formula & symmetry & system & method & remark & result \\
\hline
Cs$_2$La$_2$CeS$_6$ & C2/m, monoclinic & - & ML-r2SCAN+rVV10 & - & mean electron mass 42 electron masses \\
C$_{15}$H$_{19}$ClN$_2$OS & P$\bar{1}$, triclinic & - & ML-r2SCAN & - & mean electron mass 6.6 electron masses \\
C10H20Cl2P4Pd & P21/c & - & ML-r2SCAN+rVV10 & - & mean electron mass 6.4 electron masses \\
Al$_{45}$Zr$_8$S$_{47}$ glass (at.%) & - & - & ML-r2SCAN+rVV10 & a learned potential made the glass & formation energy -1.03 eV/atom \\
BaLaSbO$_5$ & P2$_1$/c, monoclinic & N-for-O substitution & ML-HSE06 & further charges may be stable & transition level above valence band (+1/0) 1.23 eV \\
Mn$_2$Ge (0001) & P$\bar{3}$m1, trigonal & - & ML-r2SCAN & - & surface energy 1.02 J/m² \\
RbLiScInS$_4$ & P$\bar{1}$, triclinic & - & ML-DD-RSH-CAM with spin-orbit coupling & - & estimated band gap 3.95 eV \\
BaMgGa4O8 & Imm2 & - & ML-r2SCANh & - & static permittivity 11.0 \\
TlCrP2S7 & C2 & - & ML-rev-vdW-DF2 & - & energy of formation -0.43 eV per atom \\
Ni3Sc2Zr3Ir8 & R-3m & - & ML-r2SCAN & - & shear modulus 102 GPa \\
Fe$_2$WO$_5$ & P2$_1$2$_1$2$_1$, orthorhombic & - & ML-r2SCAN+U & - & mean electron mass 4.8 electron masses \\
Ca$_3$HfZr$_2$N$_6$ & C2/m, monoclinic & Na-for-Ca substitution & ML-DD-RSH-CAM & further charges may be stable & transition level above valence band (0/-1) 0.00 eV \\
(TiO$_2$)$_{0.479}$(SrO)$_{0.457}$(In$_2$O$_3$)$_{0.064}$ glass & - & - & ML-r2SCAN & a learned potential made the glass & formation energy -3.04 eV/atom \\
CuGaAlO$_4$ & P4$_1$22, tetragonal & - & ML-r2SCAN & - & electronic permittivity by r2SCAN 4.20 \\
(SiO$_2$)$_{0.742}$(Al$_2$O$_3$)$_{0.17}$(Y$_2$O$_3$)$_{0.088}$ glass & - & - & ML-HSE06 & a learned potential made the glass & estimated gap with tail states 5.80 eV \\
Ag(NH3)CN & Pbcm & - & ML-HSE06 & - & estimated band gap 3.36 eV \\
Mo$_{13}$B$_{43}$H$_{44}$ glass (at.%, ρ = 2.160 g/cm³) & - & - & ML-r2SCAN+rVV10 & a learned potential made the glass & formation energy 0.10 eV/atom \\
a-Hf$_{0.53}$Mg$_{0.29}$Ta$_{0.18}$O$_{1.8}$ & - & - & ML-r2SCAN+rVV10 & a learned potential made the glass & Young's modulus 135 GPa \\
CsCrF$_4$ & P2$_1$/c, monoclinic & - & ML-r2SCAN+U & without LO-TO splitting & top optical phonon 630 cm⁻¹ \\
LuSc3O6 & Ia-3 & Lu on Sc's site, in the growth that favours it most & ML-r2SCAN with HSE06 band edges & further charges may be stable & formation energy with Fermi level in mid gap 0.02 eV \\
Sc$_3$Cu$_4$SnP$_{10}$Rh$_9$ & P2$_1$/m, monoclinic & - & ML-r2SCAN & without LO-TO splitting & top optical phonon 436 cm⁻¹ \\
CaSc$_4$In$_5$ & P4/mmm, tetragonal & - & ML-r2SCAN & - & estimated band gap 0.00 eV \\
amorphous La69Si12Sn10Mg9 oxide & - & - & ML-r2SCAN+rVV10 & a learned potential made the glass & density 5.80 g/cm³ \\
F-43m InP(110) on Cmce Bi2TeO6(111) & - & - & ML-r2SCAN+rVV10 with HSE06 band edges & - & valence offset (film less substrate) 1.91 eV \\